# Neural-network predictions for real and hypothetical materials (not calculations)

Calculations on IrO2 on InGaAs2(001) with ML-r²SCAN yield an interface energy of -1.27 J/m2. Calculations on TaB on top of Ga$_2$AsSb(001) with ML-r²SCAN yield an interface energy of 1.94 J/m2. With ML-r²SCAN, we obtain for TiPdGe on β-Ga2O3(010) an interface energy of -0.02 J/m2. Calculations on LaPt$_2$ on top of Ge(110) with ML-r²SCAN yield an interface energy of 0.19 J/m2.